Surrogate-model predictions

{"formula": "SiC", "sg": "P63mc", "case": "I(Si) diffusing via V(Si) in the -1 charge state, 4H", "xc": "ML-estimated r2SCAN", "diffusion barrier [eV]": 4.79}
{"formula": "Al2O3", "sg": "R-3c", "case": "interstitial Ag carrying total charge 0, corundum", "xc": "ML-HSE06", "migration barrier [eV]": 1.27}